Properties predicted by machine learning (not first-principles results).

## Ba<sub>2</sub>GaNbO<sub>6</sub> (10-12) in P6<sub>3</sub>/mmc
ML-r²SCAN results
ionization potential (IP): 5.5 eV

## BaTiSe3 in Pnma, (101) surface
ML-r²SCAN results
ionization potential (IP): 5.0 eV

## MgHg2CdTe4 in I-42m, (102) surface
ML-r²SCAN+rVV10 results
ionization potential (IP): 5.5 eV

## CaWO<sub>4</sub> (calcium tungsten oxide) in I4<sub>1</sub>/a, (001) face
ML-r²SCAN results
ionization potential (IP): 7.9 eV

## MnSb<sub>2</sub>O<sub>6</sub>Se (001) in P222
ML-r²SCAN+U results
ionization potential (IP): 5.5 eV

## Nd<sub>2</sub>Si<sub>2</sub>O<sub>7</sub> (neodymium disilicate) in P4<sub>1</sub>2<sub>1</sub>2, (211) face
ML-r²SCAN+rVV10 results
remark: 4f levels left out
ionization potential (IP): 6.0 eV

## Al<sub>2</sub>Ge<sub>2</sub>O<sub>7</sub> (010) in P-1
ML-r²SCAN results
ionization potential (IP): 7.8 eV

## Cd(SH)Cl in Pmn21, (210) surface
ML-r²SCAN results
ionization potential (IP): 6.7 eV